Learned estimates of DFT results (not calculations).

YZrInRh (#63) by ML-DFT (r2SCAN) → reflectivity for light of wavelength 550 nm 50 %